Estimates from a network trained on simulations for known or invented materials.

[ML-r²SCAN+rVV10] Fm3̄m copper(100) deposited on F4̄3m boron phosphide (110) (remark: this method failed a lab check): work of separation = 2.4 J/m²
[ML-r²SCAN+rVV10] P4₂/mnm chromium dioxide (100) deposited on R3̄m RbLaO₂(101̄4), lattice match 2 (remark: this method failed a lab check): work of separation = 0.8 J/m²
[ML-r²SCAN+rVV10] F4̄3m HfPdSn(110) deposited on Cmcm BaPdS₂(110), lattice match 2 (remark: this method failed a lab check): work of separation = 1.8 J/m²
[ML-r²SCAN+rVV10] R3m nickel(II) sulfide (112̄0) deposited on I4/mmm Ca₄Bi₂O(001), lattice match 2 (remark: this method failed a lab check): work of separation = 1.0 J/m²
[ML-r²SCAN+rVV10] P6₃/mmc ruthenium(0001) deposited on R3̄c neodymium aluminate (101̄1) (remark: this method failed a lab check): work of separation = 1.1 J/m²
[ML-r²SCAN+rVV10] P6/mmm ytterbium disilicide (112̄1) deposited on Pmc2₁ ScAlN₂(010) [wurtzite (10-10)] (remark: this method failed a lab check): work of separation = 1.9 J/m²
[ML-r²SCAN+rVV10] P6₃/mmc AuSn(0001) deposited on Pm3̄m LaZn(110) (remark: this method failed a lab check): work of separation = 2.5 J/m²
[ML-r²SCAN+rVV10] Fm3̄m gold(100) deposited on P3̄m1 barium magnesium niobate (112̄0) (remark: this method failed a lab check): work of separation = 0.9 J/m²
[ML-r²SCAN+rVV10] Fm3̄m magnesium oxide (100) deposited on Fm3̄m copper(110), lattice match 3 (remark: this method failed a lab check): work of separation = 1.0 J/m²
[ML-r²SCAN+rVV10] P3̄m1 BaMg₂As₂(0001) deposited on P3̄1m lithium hexafluorozirconate (101̄1) (remark: this method failed a lab check): work of separation = 0.5 J/m²
[ML-r²SCAN+rVV10] Fm3̄m aluminum(110) deposited on P6₃/mmc copper scandium oxide (112̄0) (remark: this method failed a lab check): work of separation = 1.5 J/m²
[ML-r²SCAN+rVV10] I-42d CuBS2(101) on I41/amd ScVO4(100) (remark: this method failed a lab check): work of separation = 0.7 J/m²
[ML-r²SCAN+rVV10] Im3̄m molybdenum(100) deposited on R3m cesium germanium iodide (112̄0) (remark: this method failed a lab check): work of separation = 1.6 J/m²
[ML-r²SCAN+rVV10] Pnma lanthanum indate (110) deposited on I4̄ zinc thiogallate (100) (remark: this method failed a lab check): work of separation = 0.8 J/m²
[ML-r²SCAN+rVV10] P63/mmc Re(10-10) on F-43m ZnS(100) (remark: this method failed a lab check): work of separation = 2.5 J/m²
[ML-r²SCAN+rVV10] P4/ncc Sr3SiO5(110) on Imma MgB7(011) (remark: this method failed a lab check): work of separation = 1.7 J/m²
[ML-r²SCAN+rVV10] Cmc2₁ strontium bismuth tantalate (110) deposited on I4/mmm Ba₃In₂O₆(001) (remark: this method failed a lab check): work of separation = 1.2 J/m²
[ML-r²SCAN+rVV10] P6₃/mmc tungsten diselenide (0001) deposited on Fm3̄m neodymium monotelluride (100) (remark: this method failed a lab check): work of separation = 0.6 J/m²
[ML-r²SCAN+rVV10] P6̄m2 molybdenum monocarbide (112̄0) deposited on Immm Nb₃B₄(001) (remark: this method failed a lab check): work of separation = 5.1 J/m²
[ML-r²SCAN+rVV10] Pbcm lead(II) oxide (100) deposited on P2₁/c lanthanum tantalate (001) (remark: this method failed a lab check): work of separation = 0.4 J/m²
[ML-r²SCAN+rVV10] P3̄m1 hafnium disulfide (0001) deposited on P6₃/mmc gallium selenide (0001), lattice match 2 (remark: this method failed a lab check): work of separation = 0.2 J/m²
[ML-r²SCAN+rVV10] Pm3̄m LaPd₃(100) deposited on Fm3̄m niobium nitride (100) (remark: this method failed a lab check): work of separation = 2.5 J/m²
[ML-r²SCAN+rVV10] P42/mnm TiO2(100) on I41/amd Mg2NF(100), fit 3 (remark: this method failed a lab check): work of separation = 1.1 J/m²
[ML-r²SCAN+rVV10] Pnma phosphorus pentoxide (100) deposited on P4̄m2 CdZnTe₂(112) [zincblende (110)] (remark: this method failed a lab check): work of separation = 0.1 J/m²